Surrogate-model predictions

wurtzite ZnO, As on O's site next to interstitial Zn
functional: estimated HSE06
pair binding energy (As_O(0) + Zn_i(+2) → As_O–Zn_i(+2)): 0.71 eV